Learned estimates of DFT results for known or invented materials.

Calculations on the point defect La_{Si} in monoclinic Cu2MgSiSeS3 (space group Cm, #8) (at the allowed chemical potentials that minimize its formation energy) with ML-r²SCAN with HSE06 band edges (remark: further charges may be stable) yield a formation energy with the Fermi level at midgap of 2.26 eV.

Calculations on Cl on O's site in TiO2 (space group P42/mnm) (in the growth that favours it most) with ML-r²SCAN with HSE06 band edges (remark: further charges may be stable) yield a formation energy with the Fermi level at midgap of 1.01 eV.

With ML-r²SCAN with HSE06 band edges, we obtain for the point defect P_{Sr} in monoclinic Sr2Ca3P4 (space group P21/c, #14) (at the allowed chemical potentials that minimize its formation energy) (remark: further charges may be stable) a formation energy with the Fermi level at midgap of 2.21 eV.

Calculations on the point defect Rh_{Cd} in tetragonal AgCuCdSiS4 (space group I-4, #82) (at the allowed chemical potentials that minimize its formation energy) with ML-r²SCAN with HSE06 band edges (remark: further charges may be stable) yield a formation energy with the Fermi level at midgap of 1.31 eV.

With ML-r²SCAN with HSE06 band edges, we obtain for Ga on B's site in SiB5C (space group C2/m) (in the growth that favours it most) (remark: further charges may be stable) a formation energy with the Fermi level at midgap of 2.87 eV.

With ML-r²SCAN with HSE06 band edges, we obtain for O on P's site in Ca4GeP4 (space group P42/nmc) (in the growth that favours it most) (remark: further charges may be stable) a formation energy with the Fermi level at midgap of 1.44 eV.

Calculations on Ga on Si's site in Mg2SiS4 (space group Pnma) (in the growth that favours it most) with ML-r²SCAN with HSE06 band edges (remark: further charges may be stable) yield a formation energy with the Fermi level at midgap of -0.14 eV.

Calculations on the point defect N_{S} in monoclinic Sb3Sc5S12 (space group C2/m, #12) (at the allowed chemical potentials that minimize its formation energy) with ML-r²SCAN with HSE06 band edges (remark: further charges may be stable) yield a formation energy with the Fermi level at midgap of 1.53 eV.

With ML-r²SCAN+rVV10 with HSE06 band edges, we obtain for the point defect Cl_{S} in orthorhombic Rb3Sc2NpS6 (space group P2221, #17) (at the allowed chemical potentials that minimize its formation energy) (remark: further charges may be stable) a formation energy with the Fermi level at midgap of 0.24 eV.

With an ML model of the study of a defect (r²SCAN, against HSE06's band edges), we obtain for the point defect Cl_{O} in rhombohedral CaPbAlNbO6 (space group R3, #146) (remark: further charges may be stable) a formation energy of the defect with the Fermi level at mid-gap, under growth conditions that favour it of 2.48 eV.

Calculations on the point defect H_{i} in orthorhombic SrSO4 (space group Pnma, #62) (at the allowed chemical potentials that minimize its formation energy) with ML-r²SCAN with HSE06 band edges (remark: further charges may be stable) yield a formation energy with the Fermi level at midgap of 1.92 eV.

With ML-r²SCAN with HSE06 band edges, we obtain for the point defect Li_{i} in xenotime TbPO4 (at the allowed chemical potentials that minimize its formation energy) (remark: further charges may be stable) a formation energy with the Fermi level at midgap of 0.61 eV.